Task: estimate the ML-r2SCAN result for dirubidium chromate in P1.
Answer: net magnetic moment μ 0.000 μ_B/atom

Q: What does ML-r2SCAN+U give for CoFNi2O6 in C2/m?
A: The net magnetic moment μ is 0.022 μ_B/atom.